Compound; Space group; Method; DOS(EF) [per eV per atom]
Sc5Pt2In4; #55; ML-DFT-r2SCAN; 0.500
HfZrC; F-43m; ML-DFT-r2SCAN; 0.371